According to ML-r2SCAN+rVV10, FeAg₂₄P₇Te₃₂ (P1) has a shear modulus of elasticity of 11.4 GPa.